Estimated by a model fitted to DFT

When P-31m CaSb2O6(10-12) on Pnna GeAsSe(001) is calculated with surrogate r2SCAN+rVV10, the ideal work of separation (W_sep) is 0.3 J/m^2.
When P42/nmc Nb4O5(100) deposited on F-43m InSb(110) is calculated with surrogate r2SCAN+rVV10 (remark: this method failed a lab check: work of separation), the ideal work of separation (W_sep) is 2 J/m^2.
We ran surrogate r2SCAN+rVV10 on Fm-3m RbI(110) deposited on Pca21 HfO2(110) and found that its ideal work of separation (W_sep) is 0.7 J/m^2.
When Im-3m Na(100) on I4/mmm TaNi2(112) is calculated with surrogate r2SCAN+rVV10, the ideal work of separation (W_sep) is 1.3 J/m^2.
We ran surrogate r2SCAN+rVV10 on P63/mmc Ti2GaC(0001) deposited on Pm-3n V3Sb(111) and found that its ideal work of separation (W_sep) is 3.9 J/m^2.
We ran surrogate r2SCAN+rVV10 on P63/mmc VP(10-10) deposited on P42/mnm MgF2(100) (remark: this method failed a lab check: work of separation) and found that its ideal work of separation (W_sep) is 0.2 J/m^2.
When R32 Ni3S2(21-31) deposited on P4/mmm FePt(101) is calculated with surrogate r2SCAN+rVV10, the ideal work of separation (W_sep) is 2.1 J/m^2.
We ran surrogate r2SCAN+rVV10 on Im-3m Ta(100) on I41md NbAs(001) and found that its ideal work of separation (W_sep) is 4.7 J/m^2.
When R-3m LiPb(11-20) deposited on Fm-3m GeTe(110) is calculated with surrogate r2SCAN+rVV10 (remark: this method failed a lab check: work of separation), the ideal work of separation (W_sep) is 0.7 J/m^2.
When I4/mmm Pt2Si(112) on Pm-3n V3Sb(110) is calculated with surrogate r2SCAN+rVV10, the ideal work of separation (W_sep) is 4.9 J/m^2.
We ran surrogate r2SCAN+rVV10 on Pm-3m LaMg(100) deposited on F-43m CdTe(110) (remark: this method failed a lab check: work of separation) and found that its ideal work of separation (W_sep) is 1.7 J/m^2.
We ran surrogate r2SCAN+rVV10 on Fm-3m Rb2PbCl6(110) deposited on Fd-3m MgSc2S4(110) and found that its ideal work of separation (W_sep) is 0.7 J/m^2.
When P4/mmm MnIr(110) on P63/mmc NiSb(10-11) is calculated with surrogate r2SCAN+rVV10, the ideal work of separation (W_sep) is 3.5 J/m^2.
We ran surrogate r2SCAN+rVV10 on P4/mmm CoPt(101) deposited on Pnnm Pd2B(101) and found that its ideal work of separation (W_sep) is 3.3 J/m^2.
When Fm-3m LaBi(100) deposited on Pm-3n Nb3Pt(100) is calculated with surrogate r2SCAN+rVV10, the ideal work of separation (W_sep) is 2.1 J/m^2.
When LiF(110) (rock salt structure) with a Zn(0001) overlayer is calculated with surrogate r2SCAN+rVV10 (remark: this method failed a lab check: a work of adhesion's change between two substrates), the separation work is 0.5 J/m^2.
When Ia-3 In2O3(110) on F-43m BeS(110) is calculated with surrogate r2SCAN+rVV10, the ideal work of separation (W_sep) is 2.3 J/m^2.
We ran surrogate r2SCAN+rVV10 on P4/mmm CuAu(110) deposited on Fm-3m Pd(111) and found that its ideal work of separation (W_sep) is 3.3 J/m^2.
We ran surrogate r2SCAN+rVV10 on Pm-3m FeCo(110) deposited on P6/mmm YGa2(10-11) and found that its ideal work of separation (W_sep) is 3.2 J/m^2.
When Fm-3m Ca(111) deposited on P63/mmc ScTe(10-13) is calculated with surrogate r2SCAN+rVV10, the ideal work of separation (W_sep) is 1.2 J/m^2.
We ran surrogate r2SCAN+rVV10 on P6/mmm LaZn5(10-10) deposited on R-3m PtCoO2(01-12) and found that its ideal work of separation (W_sep) is 2.8 J/m^2.
When P4/nmm LaOCl(001) on Fm-3m Ba2MgWO6(100) is calculated with surrogate r2SCAN+rVV10, the ideal work of separation (W_sep) is 0.6 J/m^2.
We ran surrogate r2SCAN+rVV10 on Fm-3m Co2FeAl(110) deposited on Fd-3m YPt2(110) and found that its ideal work of separation (W_sep) is 3.4 J/m^2.
We ran surrogate r2SCAN+rVV10 on SiO2(100) (rutile structure) with an Ag(111) overlayer (remark: this method failed a lab check: a work of adhesion's change between two substrates) and found that its separation work is 0.4 J/m^2.